Estimates only: a machine-learned model predicted what each named method would give, and no value below is a calculation or measurement. Some random noise has been added.

Based on estimated HSE06 hybrid DFT, the binding energy (positive = bound) for neutral defects for the gold-iron pair (Au_i–Fe_i) in zinc-blende aluminum arsenide is estimated at about 1.3 eV.
The estimated HSE06 hybrid DFT functional places the binding energy (energy released when two neutral defects form a neutral pair) for a defect pair in single-layer WS₂ with the Zr adatom next to an adsorbed Fe atom at 2.2 eV.
The estimated HSE06 hybrid DFT value of the binding energy (positive if they attract) (between neutral defects) for Ta at an interstitial site next to a Cl atom occupying a S lattice site in 2H-WS₂ (No. 194) is 0.2 eV.
Q: What is the estimated HSE06 hybrid DFT pairing energy (neutral defects, energy released on pairing) for the Te_P-Nb_i associate in InP? A: about -0.3 eV.
With the estimated HSE06 hybrid DFT functional, the binding energy (neutral pair from neutral constituents, positive means attraction) for the B-Pt pair (B_i–Pt_i) in cassiterite (SnO2) works out to about 0.4 eV.
At the estimated HSE06 hybrid DFT level, the binding energy of the complex (neutral defects, isolated defects minus complex) for an Al–Sc defect pair (Al_Zr–Sc_Zr) in monoclinic O2Zr is about 0.6 eV.
When the Br-on-Se substitution paired with the Bi_Mo substitutional defect at nearest-neighbour distance in single-layer MoSe₂ is treated with estimated HSE06 hybrid DFT, the neutral-state binding energy is 2.1 eV.
In the case of the complex formed by a Se vacancy defect and P incorporated on the W sublattice in 2H-tungsten(IV) selenide, the complex binding energy for neutral pair from neutral constituents (positive if bound) from estimated HSE06 hybrid DFT is 1.6 eV.
Note that the estimated HSE06 hybrid DFT Eb (neutral defects, positive = bound) for the tungsten interstitial adjacent to a hafnium self-interstitial in m-hafnium(IV) oxide is -0.9 eV.
When C<sub>O</sub>–N<sub>i</sub> in A-La<sub>2</sub>O<sub>3</sub> is treated with estimated HSE06 hybrid DFT, the binding energy (positive if they attract) (between neutral defects) is 4.4 eV.
